Q: What does ML-r2SCAN meta-GGA give for a film of PdCoO2 on β-Ga2O3(100)?
A: The specific interface energy γ_i is 0.35 J/m^2.

Q: What does ML-r2SCAN meta-GGA give for a film of LaGa2 on diamond(001)?
A: The specific interface energy γ_i is 4.08 J/m^2.

Task: estimate the ML-r2SCAN meta-GGA result for a film of NbN on CdS(000-1).
Answer: specific interface energy γ_i -0.20 J/m^2

Task: estimate the ML-r2SCAN meta-GGA result for a film of Ta5Si3 on GaN(10-10).
Answer: specific interface energy γ_i 1.93 J/m^2

Q: What does ML-r2SCAN meta-GGA give for a film of ScNiSi on AlGaSb2(001)?
A: The specific interface energy γ_i is 0.58 J/m^2.

Q: What does ML-r2SCAN meta-GGA give for ScRu on CdSe(000-1)?
A: The specific interface energy γ_i is -0.85 J/m^2.

Task: estimate the ML-r2SCAN meta-GGA result for Cr3Ge on O-terminated diamond(001).
Answer: specific interface energy γ_i -1.70 J/m^2

Task: estimate the ML-r2SCAN meta-GGA result for a film of Y3Ge5 on Cd2SeTe(110).
Answer: specific interface energy γ_i -0.50 J/m^2

Q: What does ML-r2SCAN meta-GGA give for a film of CoAl on InGaAs2(001)?
A: The specific interface energy γ_i is 1.38 J/m^2.

Task: estimate the ML-r2SCAN meta-GGA result for a film of HfNi2Si2 on c-BN(001).
Answer: specific interface energy γ_i 3.48 J/m^2

Task: estimate the ML-r2SCAN meta-GGA result for a film of LaSe on c-BN(001).
Answer: specific interface energy γ_i 3.70 J/m^2

Q: What does ML-r2SCAN meta-GGA give for a film of Ga on diamond(001)?
A: The specific interface energy γ_i is 3.77 J/m^2.

Task: estimate the ML-r2SCAN meta-GGA result for YSb on Ge(111).
Answer: specific interface energy γ_i 0.38 J/m^2

Task: estimate the ML-r2SCAN meta-GGA result for a film of PtGe on ZnTe(001).
Answer: specific interface energy γ_i 0.88 J/m^2

Task: estimate the ML-r2SCAN meta-GGA result for a film of Ta on SiGe(001).
Answer: specific interface energy γ_i 0.32 J/m^2

Q: What does ML-r2SCAN meta-GGA give for a film of NiSb on Ga2AsP(001)?
A: The specific interface energy γ_i is 0.94 J/m^2.

Task: estimate the ML-r2SCAN meta-GGA result for a film of V3Sb on BP(110).
Answer: specific interface energy γ_i 1.36 J/m^2

Q: What does ML-r2SCAN meta-GGA give for RhSi on 3C-SiC(110)?
A: The specific interface energy γ_i is 2.18 J/m^2.

Task: estimate the ML-r2SCAN meta-GGA result for a film of TaNi3 on N-terminated diamond(111).
Answer: specific interface energy γ_i 4.96 J/m^2

Q: What does ML-r2SCAN meta-GGA give for a film of Pt2Si on CdZnTe2(110)?
A: The specific interface energy γ_i is 0.96 J/m^2.

Q: What does ML-r2SCAN meta-GGA give for Ga on InAlP2(001)?
A: The specific interface energy γ_i is 0.32 J/m^2.

Q: What does ML-r2SCAN meta-GGA give for HfGe on O-terminated diamond(111)?
A: The specific interface energy γ_i is -5.77 J/m^2.

Q: What does ML-r2SCAN meta-GGA give for TiRh3 on c-BN(110)?
A: The specific interface energy γ_i is 3.41 J/m^2.

Task: estimate the ML-r2SCAN meta-GGA result for Mg2Y on AlGaN2(000-1).
Answer: specific interface energy γ_i -0.39 J/m^2

Task: estimate the ML-r2SCAN meta-GGA result for a film of La2Sb on Ga2AsP(110).
Answer: specific interface energy γ_i -1.04 J/m^2

Q: What does ML-r2SCAN meta-GGA give for a film of ScNiGa2 on BP(001)?
A: The specific interface energy γ_i is 1.05 J/m^2.

Task: estimate the ML-r2SCAN meta-GGA result for a film of ErZn12 on O-terminated diamond(110).
Answer: specific interface energy γ_i -0.35 J/m^2

Q: What does ML-r2SCAN meta-GGA give for PdGa5 on Si(001), with segregated Au?
A: The specific interface energy γ_i is 0.56 J/m^2.

Task: estimate the ML-r2SCAN meta-GGA result for a film of VRh on GaAs(001).
Answer: specific interface energy γ_i 0.53 J/m^2

Task: estimate the ML-r2SCAN meta-GGA result for a film of Mg5Ga2 on ZnSe(110).
Answer: specific interface energy γ_i -0.44 J/m^2

Task: estimate the ML-r2SCAN meta-GGA result for a film of Hf5Ge3 on 3C-SiC(001).
Answer: specific interface energy γ_i 1.81 J/m^2